Surrogate-model predictions

cubic LaSn$_{3}$(100)/cubic TiIr$_{3}$(100) junction; ML-r²SCAN+rVV10; work of separation per unit area: 3.7 J m-2
orthorhombic Li$_{2}$PdO$_{2}$(001)/orthorhombic SrH$_{2}$(100) junction; ML-r²SCAN+rVV10; work of separation per unit area: 1 J m-2
bcc Nb(110)/rhombohedral CaSnF$_{6}$(01$\bar{1}$2) junction; ML-r²SCAN+rVV10 (remark: this method failed a lab check: work of separation); work of separation per unit area: 1.8 J m-2
R-3m MoB2(10-14) on Fdd2 Sr3As4(010); ML-r²SCAN+rVV10 (remark: this method failed a lab check: work of separation); work of separation per unit area: 1.8 J m-2